These notes report only estimates from a machine-learned model of what the named methods would give, not calculations or measurements. Some random noise has been added.

In this work, the impurity-modified work of separation for Pb (111) on NbB (010) (CrB structure) with 8.8 atoms of C per square nanometre between them (remark: this method has passed no lab check, and failed one on pairs that react) at the estimated r2SCAN+rVV10 level is 0.7 J/m2.
When one Sn atom in place of a host Si atom at the boundary between Si (110) and a film of NbH2 (remark: an idealized interface) is treated with estimated r2SCAN, the segregation energy (energy change on moving the dopant from inside the semiconductor to its most stable interface site) is -0.8 eV.
Going by estimated HSE06, the binding energy of the complex (neutral defects, positive = bound) for interstitial Mo next to interstitial N in anatase TiO2 (I41/amd) should be 3.6 eV.
Note that the estimated r2SCAN interfacial segregation energy (energy at the preferred interface site, taking the semiconductor interior as zero) for an interface between Sc and Ge (001) containing S on a host lattice site (remark: an idealized interface) is -3.8 eV.
